Machine-learning estimates, not calculations

P-3m1 Ta2C(0001) on Fdd2 PtF4(100); surrogate r²SCAN+rVV10 (remark: this method failed a lab check: work of separation); interfacial work of separation: 6.7 J m⁻²
Pm-3m NbRh3(111) on Pnma SrCaGe(001); surrogate r²SCAN+rVV10 (remark: this method failed a lab check: work of separation); interfacial work of separation: 2.4 J m⁻²
Ta₅Si₃(101) (I4/mcm) covered by NbIr₃(111) (Pm3̄m); surrogate r²SCAN+rVV10; interfacial work of separation: 5.1 J m⁻²
Pm-3m YbIn(100) on P-62m Pd2Ge(11-21); surrogate r²SCAN+rVV10; interfacial work of separation: 2.6 J m⁻²
NiSi(001) (Pnma) covered by Mo₅Ge₃(100) (I4/mcm); surrogate r²SCAN+rVV10; interfacial work of separation: 3 J m⁻²
Fm-3m Al(100) on P4/nmm LaSF(101); surrogate r²SCAN+rVV10 (remark: this method failed a lab check: work of separation); interfacial work of separation: 0.9 J m⁻²
KF(100) (Fm3̄m) covered by ThN(100) (Fm3̄m); surrogate r²SCAN+rVV10 (remark: this method failed a lab check: work of separation); interfacial work of separation: 1.1 J m⁻²
Pm-3m ErMg(110) on I4/mmm HfH2(101); surrogate r²SCAN+rVV10; interfacial work of separation: 2.2 J m⁻²
V₂B₃(010) (Cmcm) covered by CoSn(101̄0) (P6/mmm); surrogate r²SCAN+rVV10; interfacial work of separation: 3.8 J m⁻²
SiO₂(001) (I4̄2d) covered by CoSi(100) (P2₁3); surrogate r²SCAN+rVV10 (remark: this method failed a lab check: work of separation); interfacial work of separation: 1.5 J m⁻²
SrTiO₃(100) (Pm3̄m) covered by Pt₂Si(100) (I4/mmm); surrogate r²SCAN+rVV10 (remark: this method failed a lab check: work of separation); interfacial work of separation: 1.3 J m⁻²
Rh(111)/MoB(110); surrogate r²SCAN+rVV10 (remark: this method has passed no lab check, and failed one on pairs that react); interfacial work of separation: 4.6 J m⁻²
Ti₆O(101̄0) (P3̄1c) covered by V₃Sb(100) (Pm3̄n); surrogate r²SCAN+rVV10; interfacial work of separation: 4.3 J m⁻²
Im-3m Ta(100) on R-3 BaSnF6(10-10); surrogate r²SCAN+rVV10 (remark: this method failed a lab check: work of separation); interfacial work of separation: 2.3 J m⁻²
CaMg₂Bi₂(0001) (P3̄m1) covered by Pt₃Si(110) (C2/m); surrogate r²SCAN+rVV10 (remark: this method failed a lab check: work of separation); interfacial work of separation: 1.9 J m⁻²
Ti(0001) (P6₃/mmc) covered by Ti₈C₅(011̄5) (R3̄m); surrogate r²SCAN+rVV10; interfacial work of separation: 4.3 J m⁻²